Crystal  Space group  System  Method  Work function [eV]
Ti3Mo2Pd  P4/mmm  (110) surface  ML-r²SCAN  4.39
NbWMn4  #164  (10-10) slab  ML-r²SCAN  4.11
Sc2MgTl  #63  (190) slab  ML-r²SCAN  3.69
Ca2CuIn8  P4/mmm  (001) surface  ML-r²SCAN  3.88